Within ML-GGA-PBEsol, Zn2Sr3Ge(310) in I4/m is found to have a WF of 2.85 eV.

ZrLa2S5 in Pnma was studied in ML-r²SCAN, where its elastic shear modulus equals 41.2 GPa.

Within ML-r2SCAN+rVV10, Au(111) bonded to rock salt-structured TiN(110) (remark: this method failed a lab check) is found to have a W_sep of 2.36 J m-2.

Within ML-r2SCAN+rVV10 with HSE06 band edges, monolayer GaTe on a NiSi2(111) electrode (remark: this method failed a lab check) is found to have a Schottky barrier to the conduction band of 0.91 eV.